ML-HSE06 + spin-orbit coupling gives the junction between In₀.₃₁₂₅Al₀.₆₈₇₅As₀.₁₈₇₅P₀.₈₁₂₅ and In₀.₄₃₇₅Ga₀.₅₆₂₅As₀.₈₁₂₅P₀.₁₈₇₅, strained to InP (001) (remark: this method failed a lab check) a conduction-band offset (In₀.₄₃₇₅Ga₀.₅₆₂₅As₀.₈₁₂₅P₀.₁₈₇₅ minus In₀.₃₁₂₅Al₀.₆₈₇₅As₀.₁₈₇₅P₀.₈₁₂₅) of -0.44 eV.